Surrogate-model predictions for known or invented materials (not simulated directly):

Au$_2$Pt$_4$PdGa$_3$Mg$_2$ (P31m) by ML-r2SCAN -> formation energy per atom including spin-orbit coupling -0.6 eV/atom
Fe$_4$CaSi$_2$ (P4$_2$/mnm) by ML-r2SCAN -> density of states at the Fermi energy 0.53 per eV per atom
CoTlCsBr$_4$ (P2$_1$/m) by ML-r²SCAN+U+rVV10 shifted to the HSE06 gap -> direct absorption edge (α = 10 μm⁻¹) 4.3 eV
BiCa$_3$O$_4$Cl$_4$ (Pmm2) by ML-r²SCAN shifted to the HSE06 gap -> Abbe no. 17